Surrogate-model predictions for possibly hypothetical materials (not first-principles results):

Ba2UO5 (P2_1/c, No. 14) / ML-DFT (r2SCAN) / estimated energy gap 2.40 eV
LuSiB (Cmcm, No. 63) / ML-DFT-PBEsol / elastic shear modulus 99 GPa